ZnRbLaSe$_3$ (P2$_1$/m), lithium substitutional on zinc
functional: ML-hybrid DFT (HSE06)
remark: further charges may be stable
E(0/1−) - E$_{VBM}$: 0.42 eV

ordered In$_{0.25}$Ga$_{0.75}$As (P$\bar{4}$3m), manganese substitutional on indium
functional: ML-hybrid DFT (HSE06)
remark: further charges may be stable
E(0/1−) - E$_{VBM}$: 0.12 eV

Ba$_2$B$_4$Se$_{13}$ (P2$_1$/c), nitrogen substitutional on selenium
functional: ML-r2SCAN with HSE06 band edges
remark: further charges may be stable
E(0/1−) - E$_{VBM}$: 0.83 eV

Sr2Sn (Pnma), Li on Sr's site
functional: ML-hybrid DFT (HSE06)
remark: further charges may be stable
E(0/1−) - E$_{VBM}$: 0.00 eV

Ca$_3$Sc$_4$Cd$_3$P$_8$ (Pbcm), phosphorus vacancy
functional: ML-hybrid DFT (HSE06)
remark: further charges may be stable
E(0/1−) - E$_{VBM}$: 0.87 eV

RbAlSe$_2$ (I$\bar{4}$2d), rubidium-on-aluminum antisite
functional: ML-hybrid DFT (HSE06)
remark: further charges may be stable
E(0/1−) - E$_{VBM}$: 1.20 eV

Tl$_2$HfSe$_3$ (P2$_1$/m), germanium substitutional on hafnium
functional: ML-r2SCAN+rVV10 with HSE06 band edges
remark: further charges may be stable
E(0/1−) - E$_{VBM}$: 0.49 eV

CuAlSi$_2$As$_4$ (Pmn2$_1$), silicon vacancy
functional: ML-r2SCAN with HSE06 band edges
remark: further charges may be stable
E(0/1−) - E$_{VBM}$: 0.37 eV

ordered CdSi$_{0.4}$Ge$_{0.6}$O$_3$ (Cmce), nitrogen substitutional on oxygen
functional: ML-r2SCAN with HSE06 band edges
remark: further charges may be stable
E(0/1−) - E$_{VBM}$: 1.89 eV

TlAlO$_3$ (R3c), aluminum-on-thallium antisite
functional: ML-DD-RSH-CAM
remark: further charges may be stable
E(0/1−) - E$_{VBM}$: 3.43 eV

ordered ZnTe$_{0.75}$Se$_{0.25}$ (P$\bar{4}$3m), lithium substitutional on zinc
functional: ML-DD-RSH-CAM
remark: further charges may be stable
E(0/1−) - E$_{VBM}$: 0.06 eV

Ga$_3$Ag$_3$Sn$_2$GeTe$_{12}$ (I$\bar{4}$), tellurium vacancy
functional: ML-r2SCAN+rVV10 with HSE06 band edges
remark: further charges may be stable
E(0/1−) - E$_{VBM}$: 0.77 eV

MnPt$_7$N$_{16}$ (R$\bar{3}$), carbon substitutional on nitrogen
functional: ML-r2SCAN with HSE06 band edges
remark: further charges may be stable
E(0/1−) - E$_{VBM}$: 0.14 eV

Ba$_2$MgSi$_2$O$_7$ (C2/c), carbon substitutional on oxygen
functional: ML-hybrid DFT (HSE06)
remark: further charges may be stable
E(0/1−) - E$_{VBM}$: 3.47 eV

BiMg$_2$VO$_6$ (Cmcm), lithium substitutional on magnesium
functional: ML-DD-RSH-CAM
remark: further charges may be stable
E(0/1−) - E$_{VBM}$: 1.61 eV

triclinic BiNbO$_4$, niobium vacancy
functional: ML-hybrid DFT (HSE06)
remark: further charges may be stable
E(0/1−) - E$_{VBM}$: 1.05 eV

Ba$_2$TiS$_4$ (Pnma), hydrogen interstitial
functional: ML-DD-RSH-CAM
remark: further charges may be stable
E(0/1−) - E$_{VBM}$: 2.57 eV

SnSe (Pnma), magnesium substitutional on tin
functional: ML-r2SCAN+rVV10 with HSE06 band edges
remark: further charges may be stable
E(0/1−) - E$_{VBM}$: 1.16 eV

BaSb$_2$Lu$_2$O$_7$ (R32), manganese substitutional on antimony
functional: ML-hybrid DFT (HSE06)
remark: further charges may be stable
E(0/1−) - E$_{VBM}$: 2.10 eV

AlGa2TeI4Br (P3), Br vacancy
functional: ML-hybrid DFT (HSE06)
remark: further charges may be stable
E(0/1−) - E$_{VBM}$: 1.59 eV

Cd$_2$ZnSe$_2$S (Cmc2$_1$), nitrogen substitutional on selenium
functional: ML-hybrid DFT (HSE06)
remark: further charges may be stable
E(0/1−) - E$_{VBM}$: 0.28 eV

Cd2GeSiP4 (I-4), P vacancy
functional: ML-r2SCAN with HSE06 band edges
remark: further charges may be stable
E(0/1−) - E$_{VBM}$: 0.97 eV

ZnCdTe$_2$PS (P$\bar{1}$), lithium substitutional on cadmium
functional: ML-hybrid DFT (HSE06)
remark: further charges may be stable
E(0/1−) - E$_{VBM}$: 0.10 eV

KSb (P2$_1$/c), oxygen substitutional on antimony
functional: ML-hybrid DFT (HSE06)
remark: further charges may be stable
E(0/1−) - E$_{VBM}$: 0.64 eV

AgSeO3F (P2_1), N substitutional on O
functional: ML-r2SCAN with HSE06 band edges
remark: further charges may be stable
E(0/1−) - E$_{VBM}$: 1.83 eV

Si (P6$_3$/mmc), substitutional aluminum impurity
functional: ML-hybrid DFT (HSE06)
remark: further charges may be stable
E(0/1−) - E$_{VBM}$: 0.04 eV

CaZn7Se8 (F-43m), Zn on Se's site
functional: ML-hybrid DFT (HSE06)
remark: further charges may be stable
E(0/1−) - E$_{VBM}$: 2.26 eV

Ti$_2$Ir$_2$GaSb (I$\bar{4}$2d), tin substitutional on antimony
functional: ML-r2SCAN with HSE06 band edges
remark: further charges may be stable
E(0/1−) - E$_{VBM}$: 0.01 eV

CaPaO2N (I4/mcm), O vacancy
functional: ML-DD-RSH-CAM
remark: further charges may be stable
E(0/1−) - E$_{VBM}$: 3.50 eV

ordered In$_{0.5}$Al$_{0.5}$As (I$\bar{4}$2d), calcium substitutional on arsenic
functional: ML-hybrid DFT (HSE06)
remark: further charges may be stable
E(0/1−) - E$_{VBM}$: 0.98 eV

ordered Sr$_{1.5}$Ca$_{0.5}$PbO$_6$ (P4/nbm), phosphorus substitutional on oxygen
functional: ML-hybrid DFT (HSE06)
remark: further charges may be stable
E(0/1−) - E$_{VBM}$: 2.36 eV

Ba2MgAs2 (Cmc21), K on Ba's site
functional: ML-hybrid DFT (HSE06)
remark: further charges may be stable
E(0/1−) - E$_{VBM}$: 0.02 eV